Wherever a method is named below, the value is a machine-learned estimate of what it would give, not a calculation or measurement. Some random noise has been added.

In the ML-predicted r2SCAN description of one Ti atom in an interstitial position at the buried interface of VPt2-covered Si(110) (remark: an idealized interface), the segregation energy per dopant atom is -3.19 eV.
Note on an extra Ru atom between lattice sites at the Ge(111) face beneath a layer of Pt3Si (cementite type) (remark: an idealized interface): dopant segregation energy with ML-predicted r2SCAN is -2.7 eV.
For an interstitial H atom sitting between the Ni2Si film and the Ge(110) surface (remark: an idealized interface), the interfacial segregation energy (energy at the preferred interface site, taking the semiconductor interior as zero) expected from ML-predicted r2SCAN is about -1.51 eV.
Density functional theory with ML-predicted r2SCAN puts the best-site segregation energy for the Mg_Si substitutional defect at the interface that Si(001) forms with NbAu2 (remark: an idealized interface) at about -2.99 eV.
Applied to one Ge atom in place of a host Si atom placed at the amorphous Mg0.8Al0.2O1.1-on-Si(001) interface (remark: an idealized interface; a learned potential made the glass), ML-predicted r2SCAN gives the segregation energy (dopant energy at the best interface site minus that inside the semiconductor) as about -0.3 eV.
ML-predicted r2SCAN predicts the minimum segregation energy (interface minus semiconductor interior, at the most favourable site) for Sn substituting for Si at the junction of Ti3Pt5 and Si(111) (remark: an idealized interface) to be -0.7 eV.
ML-predicted r2SCAN segregation energy per atom (most stable interface position minus a position inside the semiconductor) for a single Mo interstitial in the interfacial region of TaSi2 (CrSi2 type)/Ge(111) (remark: an idealized interface): -3.41 eV.
For the amorphous SiO1.22N0.52/Si(001) heterointerface hosting interstitial Cu (remark: an idealized interface; a learned potential made the glass), we find the ML-predicted r2SCAN interfacial segregation energy (energy at the preferred interface site, taking the semiconductor interior as zero) to be -0.8 eV.
For an interstitial Ta atom at the interface between Ni3Ge and Si(111) (remark: an idealized interface), the ML-predicted r2SCAN best-site segregation energy (interface minus semiconductor interior) is -1.90 eV.
At the ML-predicted r2SCAN level, the interface segregation energy for the Mn interstitial at the interface that Si(111) forms with Yb (remark: an idealized interface) is -1.88 eV.
Here the dopant segregation energy (best interface site relative to the semiconductor interior, negative if the interface is preferred) for substitutional Be on the Si site at the buried interface of Y5Ge3-covered Si(001) (remark: an idealized interface) is given by ML-predicted r2SCAN as about -2.0 eV.
We consider substitutional Sb at the interface between PtGa2 and Si(111) (remark: an idealized interface), for which the ML-predicted r2SCAN best-site segregation energy is -0.8 eV.
At the ML-predicted r2SCAN level, the bulk-to-interface transfer energy (dopant energy at the best interface site minus that in the semiconductor) for an interstitial Zn atom at the buried interface of ErAs (rock salt)-covered SiGe(001) (remark: an idealized interface) is about -3.40 eV.
ML-predicted r2SCAN puts the segregation energy per dopant atom for an interface between Y5Ge3 and Si(001) containing interstitial Cl (remark: an idealized interface) at -3.7 eV.
With exchange and correlation described by ML-predicted r2SCAN, the segregation energy per dopant atom for one Co atom in an interstitial position at the interface between PdGe (MnP type) and Ge(111) (remark: an idealized interface) is -1.92 eV.
For the segregation energy (best interface site versus semiconductor bulk, negative values favour pile-up) of one W atom in an interstitial position at the buried interface of La-covered SiGe(001) (remark: an idealized interface), ML-predicted r2SCAN yields -2.2 eV.
